Neural-network predictions for possibly hypothetical materials:

* Bi₂Se₃ monolayer in contact with ZrC(100): ML-r2SCAN+rVV10 with HSE06 band edges (remark: this method failed a lab check) electron barrier -0.8 eV
* SnSe₂ monolayer in contact with TiTe₂: ML-r2SCAN+rVV10 with HSE06 band edges (remark: this method failed a lab check) electron barrier 0.2 eV
* PtS₂ monolayer in contact with Cd(10-10): ML-r2SCAN+rVV10 with HSE06 band edges (remark: this method failed a lab check) electron barrier 0.7 eV
* monolayer ZrNCl on TaSe2: ML-r2SCAN+rVV10 with HSE06 band edges (remark: this method failed a lab check) electron barrier 1.0 eV
* BiOI monolayer in contact with ZrSiS: ML-r2SCAN+rVV10 with HSE06 band edges (remark: this method failed a lab check) electron barrier 0.0 eV
* monolayer GaSe on Sb(0001): ML-r2SCAN+rVV10 with HSE06 band edges (remark: this method failed a lab check) electron barrier 0.8 eV
* HfSe₂ monolayer in contact with Pd(111): ML-r2SCAN+rVV10 with HSE06 band edges (remark: this method failed a lab check) electron barrier 0.4 eV
* GaSe monolayer in contact with Pd(111): ML-r2SCAN+rVV10 with HSE06 band edges (remark: this method failed a lab check) electron barrier 1.2 eV
* GaSe monolayer in contact with Y(10-10): ML-r2SCAN+rVV10 with HSE06 band edges (remark: this method failed a lab check) electron barrier 1.7 eV
* ZrSe₃ monolayer in contact with Ag(110): ML-r2SCAN+rVV10 with HSE06 band edges (remark: this method failed a lab check) electron barrier 0.3 eV
* InSe monolayer in contact with Mo(110): ML-r2SCAN+rVV10 with HSE06 band edges (remark: this method failed a lab check) electron barrier 1.0 eV
* Bi₂Se₃ monolayer in contact with Cu(100): ML-r2SCAN+rVV10 with HSE06 band edges (remark: this method failed a lab check) electron barrier -0.8 eV
* WSi₂N₄ monolayer in contact with Au(100): ML-r2SCAN+rVV10 with HSE06 band edges (remark: this method failed a lab check) electron barrier 1.5 eV
* Bi₂Te₃ monolayer in contact with W(111): ML-r2SCAN+rVV10 with HSE06 band edges (remark: this method failed a lab check) electron barrier -0.7 eV
* MoSSe monolayer (S side down) in contact with Rh(100): ML-r2SCAN+rVV10 with HSE06 band edges (remark: this method failed a lab check) electron barrier 0.8 eV
* BiOCl monolayer in contact with TiN(110): ML-r2SCAN+rVV10 with HSE06 band edges (remark: this method failed a lab check) electron barrier -0.4 eV
* BiOI monolayer in contact with Pd(110): ML-r2SCAN+rVV10 with HSE06 band edges (remark: this method failed a lab check) electron barrier -0.2 eV
* WSSe monolayer (S side down) in contact with Ti₂CCl₂: ML-r2SCAN+rVV10 with HSE06 band edges (remark: this method failed a lab check) electron barrier 0.7 eV
* SnO monolayer in contact with ZrSiS: ML-r2SCAN+rVV10 with HSE06 band edges (remark: this method failed a lab check) electron barrier 2.5 eV
* monolayer antimonene on Ag(100): ML-r2SCAN+rVV10 with HSE06 band edges (remark: this method failed a lab check) electron barrier 0.6 eV
* MoTe₂ monolayer in contact with Bi(0001): ML-r2SCAN+rVV10 with HSE06 band edges (remark: this method failed a lab check) electron barrier 0.3 eV
* SnO monolayer in contact with CoSi₂(111): ML-r2SCAN+rVV10 with HSE06 band edges (remark: this method failed a lab check) electron barrier 1.6 eV
* monolayer ZrS2 on Ir(100): ML-r2SCAN+rVV10 with HSE06 band edges (remark: this method failed a lab check) electron barrier 0.7 eV
* monolayer TiS3 on Pt(100): ML-r2SCAN+rVV10 with HSE06 band edges (remark: this method failed a lab check) electron barrier 0.2 eV
* Bi₂Se₃ monolayer in contact with AuAl₂(111): ML-r2SCAN+rVV10 with HSE06 band edges (remark: this method failed a lab check) electron barrier -0.9 eV
* ZrS₃ monolayer in contact with Pt₃Sn(111): ML-r2SCAN+rVV10 with HSE06 band edges (remark: this method failed a lab check) electron barrier 0.2 eV
* MoS₂ monolayer in contact with NbSe₂: ML-r2SCAN+rVV10 with HSE06 band edges (remark: this method failed a lab check) electron barrier 1.4 eV
* InSe monolayer in contact with TaSe₂: ML-r2SCAN+rVV10 with HSE06 band edges (remark: this method failed a lab check) electron barrier 1.4 eV
* PbI₂ monolayer in contact with Ru(10-11): ML-r2SCAN+rVV10 with HSE06 band edges (remark: this method failed a lab check) electron barrier 0.4 eV
* arsenene monolayer in contact with Ti(11-20): ML-r2SCAN+rVV10 with HSE06 band edges (remark: this method failed a lab check) electron barrier 1.4 eV
* ZrSe₂ monolayer in contact with Rh(110): ML-r2SCAN+rVV10 with HSE06 band edges (remark: this method failed a lab check) electron barrier 0.4 eV
* GaS monolayer in contact with 1T-TaSe₂: ML-r2SCAN+rVV10 with HSE06 band edges (remark: this method failed a lab check) electron barrier 1.4 eV